# Learned estimates of DFT results for materials that may not exist (not calculations)

ML-DD-RSH-CAM predicts that Nb on U's site in K2UO4 (I4/mmm) (remark: further charges may be stable) has an E(-1/0) - E_VBM of 3.03 eV. ML-HSE06 predicts that triclinic Sr9Ga2Sb2Br16F2 (No. 2) has an estimated energy band gap of 2.42 eV. ML-HSE06 with spin–orbit coupling predicts that the junction between ZnSe and Al0.9375Ga0.0625As0.9375Sb0.0625 on a (110) GaAs substrate (remark: this method failed a lab check) has a VBO (ZnSe − Al0.9375Ga0.0625As0.9375Sb0.0625) of -0.73 eV. ML-r2SCAN+rVV10 gives the rhombohedral CuRhO2(10-14)/orthorhombic HfSi2(010) interface (remark: this method failed a lab check) a work of separation of 4.02 J m-2. ML-r2SCAN predicts that tetragonal BaCaLa2Pt (No. 123) has a plasma energy of 2.61 eV. ML-r2SCAN+rVV10 with HSE06 band edges predicts that trigonal CaZn2P2(0001) with a cubic Au(111) overlayer (remark: this method failed a lab check) has a Schottky barrier height for electrons of 1.08 eV. ML-HSE06 with spin–orbit coupling predicts that the junction between Hg0.6875Zn0.1875Cd0.125S0.0625Te0.9375 and Zn0.1875Cd0.0625Mg0.75Te on a (001) CdTe substrate (remark: this method failed a lab check) has a CBO (Zn0.1875Cd0.0625Mg0.75Te − Hg0.6875Zn0.1875Cd0.125S0.0625Te0.9375) of 1.57 eV. ML-r2SCAN+rVV10 predicts that I41/amd Zr9S2(110) on P-1 HfZrO4(101) [baddeleyite (-101)] (remark: this method failed a lab check) has a work of separation of 2.51 J m-2. ML-r2SCAN+rVV10 predicts that hexagonal Hf2Sb3 (No. 194) has an elastic shear modulus of 30.3 GPa. ML-r2SCAN+rVV10 predicts that non-crystalline In–Sn–Si–O (19 at.% In, 13.1 at.% Sn, 4.4 at.% Si and 63.5 at.% O) (remark: a learned potential made the glass) has a formation energy of -1.92 eV/atom. ML-r2SCAN predicts that the (10-1) triclinic TlHg surface (No. 2) has a γ_surf of 0.28 J m-2. ML-r2SCAN with HSE06's shift gives amorphous Al52Ba40B8 oxide (remark: a learned potential made the glass; this method failed a lab check) an estimated Tauc band gap of 5.16 eV. ML-r2SCAN predicts that a-FeMnHfB (atomic ratio Fe:Mn:Hf:B = 53:11:11:25) (remark: a learned potential made the glass) has a mass density ρm of 8.50 g cm⁻³. ML-r2SCAN+rVV10 predicts that triclinic K5LiAl2NHS5 (No. 2) has an elastic shear modulus of 13.8 GPa. ML-r2SCAN with HSE06 band edges gives the Nb_{Hf} defect in orthorhombic HfO2 (No. 61) (remark: further charges may be stable) an E(-1/0) - E_VBM of 4.34 eV. ML-r2SCAN+U gives BaNd2ZnO5 (Immm) an effective mass of electrons of 0.75 m0.